Estimates for ideal, clean interfaces

surrogate r2SCAN+rVV10 predicts that TiAl(101) on a Sc₂O₃(110) substrate (remark: this method failed a lab check: a work of adhesion's change between two substrates) has an ideal work of separation of 1.58 J m-2.

surrogate r2SCAN+rVV10 predicts that cubic ScSb(100)/cubic KBr(100) (remark: this method failed a lab check: work of separation) has an ideal work of separation of 0.24 J m-2.